These calculated values have been blurred a little, so none is exact

1. alpha-alumina, Ga-for-Al substitution paired with a Si-for-Al substitution: approximate DFT-HSE06 binding energy (positive if they attract) (Fermi level at the valence band's top) -0.06 eV
2. monoclinic hafnium oxide (space group P2_1/c, monoclinic), N-for-O substitution paired with a N-for-O substitution: approximate DFT-HSE06 binding energy (positive if they attract) (N_O(-1) + N_O(-1) → N_O–N_O(-2)) -0.71 eV
3. bixbyite indium oxide (space group Ia-3, cubic), Mg-for-In substitution paired with an In monovacancy: approximate DFT-HSE06 (remark: the host may rearrange around Mg_In–v_In(+1)) transition level above valence band (+1/0) 1.07 eV
4. alpha-quartz silica (space group P3_221, trigonal), F-for-O substitution paired with an O monovacancy: approximate DFT-HSE06 (remark: F_O–v_O(+3) may not be converged) binding energy (positive if they attract) (F_O(+1) + v_O(+2) → F_O–v_O(+3)) -0.58 eV
5. h-boron nitride (space group P6_3/mmc, hexagonal), antisite N on the B sublattice paired with a B monovacancy: approximate DFT-HSE06 (remark: N_B–v_B(+2) may not be converged; N_B(+2) may not be converged; v_B can rearrange into a lower defect) binding energy (positive if they attract) (N_B(+2) + v_B(0) → N_B–v_B(+2)) 3.92 eV
6. GaN (gallium nitride), Al-for-Ga substitution paired with a Ga self-interstitial: approximate DFT-HSE06 (remark: the host may rearrange around Al_Ga–Ga_i(+1)) binding energy (positive if they attract) (Al_Ga(0) + Ga_i(+1) → Al_Ga–Ga_i(+1)) -0.4 eV
7. m-zirconia, Ga-for-Zr substitution paired with an O monovacancy: approximate DFT-HSE06 transition level above valence band (-1/-2) 5.55 eV
8. 4H-silicon carbide, Be-for-Si substitution paired with H in an interstitial position: approximate DFT-HSE06 binding energy (positive if they attract) (Fermi level at the valence band's top) 1.69 eV
9. hexagonal lanthanum oxide, Ge-for-La substitution paired with a N-for-O substitution: approximate DFT-HSE06 (remark: Ge_La–N_O(+6) may not be converged; the host may rearrange around N_O(+5); N_O(+5) may not be converged) binding energy (positive if they attract) (Ge_La(+1) + N_O(+5) → Ge_La–N_O(+6)) 0.76 eV
10. sinoite (disilicon dinitride oxide), C-for-N substitution paired with an O monovacancy: approximate DFT-HSE06 binding energy (positive if they attract) (C_N(0) + v_O(0) → C_N–v_O(0)) 0.39 eV